Estimates, from a fitted model

For each compound: ML-estimated electron effective mass m_e* [m₀]; ML-estimated high-frequency dielectric constant; ML-estimated modulus of compression [GPa]; ML-estimated fundamental band gap [eV]
IrCs2I6, 0.71 4.72 12.2 1.44
Be4RbP3, 0.41 6.9 56 1.81
Dy2Sn2Te2Se3, 0.26 13.5 45.5 0.60
Zr0.48V0.52S3, 1.1 8.2 38.3 1.26
Tm6Mn3Zn2Pt6O29, 2.5 5.8 184 1.56
BeGeAs2, 0.35 10.6 78 1.44
Mg1.334Cd0.116In1.1Ge0.45O4, 0.30 3.40 159 4.12
Pb0.4Sn0.6S, 0.25 14.0 39.7 1.01
Ti2Gd2Se2O5, 0.9 6.7 106 1.17
CaGaBiO4 (space group R-3m, no. 166), 0.73 4.01 68 3.16
K0.95Ni1.56Si0.3Se2, 1.2 7.4 35.7 0.78
TlSmCs2S3, 0.78 4.80 23.9 2.48
LiIn5S8 (space group Fd-3m), 0.24 6.3 68 2.16
Tl2CdGa4Se8, 0.34 6.7 30.4 2.22
Tl3SbSe3 (space group R3m, no. 160), 0.33 10.9 19.2 1.27
Ga5NaTe8, 0.42 8.0 26.3 1.44
Zn0.9Cd0.1Se, 0.14 6.0 63 2.52
ZnSm2S4 (space group Fd-3m), 0.38 5.7 71 2.38
Ag4ICl3, 0.31 4.17 36.2 2.72
FeH6ClO4 (space group C2/c), 13 2.90 31.2 2.98
CoSb2.99Te0.01 (space group Im-3, no. 204), 0.51 27.0 95 0.26
CsSiS3, 1.6 3.62 12.9 3.45
AgDyS2, 0.55 6.4 63 2.45
Zn3.4Cd0.6Se4 (space group F-43m, no. 216), 0.13 6.0 61 2.43